Estimates, from a fitted model

For each compound: ML-estimated formation enthalpy [eV/atom]; ML-estimated Young modulus [GPa]
HfAs2 (hafnium diarsenide) -0.85 180
Mo2CI8 -0.17 21
Cs2Lu2HgO5 -2.51 90
GaO3 -1.22 150
K2Si8O17 -3.07 130
Zn2SnS4 -0.79 59
Al2Te4SO14 -1.76 75
Nd2Ti3Cd2 -0.18 76
MoCl4 (molybdenum(IV) chloride) -1.02 25
AgBi 0.03 34
TlAsSe4 -0.16 25
BiS0.82Se0.18F -1.29 53
BaZnS2 -1.73 72
NdSb3 -0.72 71
SbTeCl -0.45 31
Zn3Ru2 [P-3m1] -0.13 190